Surrogate-model predictions for materials that may not exist (not first-principles results).

Crystal	Method	Remark	Valence offset (film less substrate) [eV]
rhombohedral FeBO₃(10-14)/tetragonal Ga₂AsP(100) [zincblende (110)] junction	ML-r2SCAN+rVV10 with HSE06 band edges	-	-2.72
tetragonal CuInSe₂(110)/tetragonal GeO₂(100) junction	ML-r2SCAN+rVV10 with HSE06 band edges	-	3.34
cubic PbTe(100)/hexagonal MgTe(10-10) junction	ML-r2SCAN+rVV10 with HSE06 band edges	-	0.80
tetragonal SnO(001)/tetragonal PtS(101) junction	ML-r2SCAN+rVV10 with HSE06 band edges	-	0.43
F-43m ScAuSn(110) on R-3m KHoS2(10-14)	ML-r2SCAN+rVV10 with HSE06 band edges	4f levels left out	2.52
Pnnm PtO2(100) on P-3m1 HfS2(0001)	ML-r2SCAN+rVV10 with HSE06 band edges	-	-0.70
rock-salt MgO(100)/monoclinic BiVO₄(110) junction, fit 2	ML-r2SCAN+rVV10 with HSE06 band edges	-	0.12
rhombohedral RhF₃(11-20)/cubic NaF(100) junction	ML-r2SCAN+rVV10 with HSE06 band edges	-	1.82